Machine-learning estimates, not calculations

wurtzite gallium mononitride [P6₃mc], Cd–W complex (Cd_Ga–W_Ga) by surrogate HSE06 => binding energy (positive if they attract) (Cd_Ga(-1) + W_Ga(+1) → Cd_Ga–W_Ga(0)) 0.64 eV